| Compound | Functional | Remark | Unrelaxed work of separation [J/m²] |
|---|---|---|---|
| LuRh/amorphous SiO₂ gate stack | ML-r²SCAN | a learned potential made the glass | 2.06 |
| Sc₃Nb/amorphous HfO₂ gate stack, with 4.5 O/nm² at the interface | ML-r²SCAN | a learned potential made the glass | 3.90 |
| SiV on amorphous ZrO2 | ML-r²SCAN | a learned potential made the glass | 1.73 |
| Be₃Hf/amorphous HfO₂ gate stack | ML-r²SCAN | a learned potential made the glass | 3.53 |
| largely disordered TaTi/amorphous HfO₂ gate stack | ML-r²SCAN | a learned potential made the glass | 4.06 |
| Mo3Sc on amorphous ZrO2 | ML-r²SCAN | a learned potential made the glass | 3.87 |
| In₃Ni/amorphous Al₂O₃ gate stack, with 4.5 O/nm² at the interface | ML-r²SCAN | a learned potential made the glass | 2.11 |
| crystalline HfAlC₂/amorphous ZrO₂ gate stack, with 7 O/nm² at the interface | ML-r²SCAN | a learned potential made the glass | 3.01 |
| Rh₃Sn/amorphous ZrO₂ gate stack | ML-r²SCAN | a learned potential made the glass | 1.09 |
| AgFe/amorphous HfO₂ gate stack, with 7 O/nm² at the interface | ML-r²SCAN | a learned potential made the glass | 2.71 |
| crystalline Ru₃Mn/amorphous HfO₂ gate stack, with 2 O/nm² at the interface | ML-r²SCAN | a learned potential made the glass | 1.90 |
| AlAu on amorphous Al2O3 with 7 O/nm² between them | ML-r²SCAN | a learned potential made the glass | 3.41 |
| Ir₃Sc/amorphous HfSiO₄ gate stack, with 2 O/nm² at the interface | ML-r²SCAN | a learned potential made the glass | 2.23 |
| Ni₃Au/amorphous SiO₂ gate stack | ML-r²SCAN | a learned potential made the glass | 0.29 |
| crystalline Nb₃Pt/amorphous ZrO₂ gate stack | ML-r²SCAN | a learned potential made the glass | 3.56 |
| largely disordered LaMg/amorphous ZrO₂ gate stack | ML-r²SCAN | a learned potential made the glass | 3.70 |
| Zr₃Tc/amorphous Al₂O₃ gate stack | ML-r²SCAN | a learned potential made the glass | 3.37 |
| crystalline Ti₃HfC₄/amorphous HfO₂ gate stack, with 2 O/nm² at the interface | ML-r²SCAN | a learned potential made the glass | 3.99 |
| crystalline AlTiN2 on amorphous Al2O3 | ML-r²SCAN | a learned potential made the glass | 1.61 |
| crystalline Ir₃Ta/amorphous Al₂O₃ gate stack | ML-r²SCAN | a learned potential made the glass | 2.72 |
| Ag₃Sc/amorphous ZrO₂ gate stack | ML-r²SCAN | a learned potential made the glass | 2.44 |
| Bi3Ca on amorphous SiO2 | ML-r²SCAN | a learned potential made the glass | 0.81 |
| W₃Rh/amorphous ZrO₂ gate stack | ML-r²SCAN | a learned potential made the glass | 2.94 |
| Ru₃Al/amorphous Al₂O₃ gate stack, with 4.5 O/nm² at the interface | ML-r²SCAN | a learned potential made the glass | 2.23 |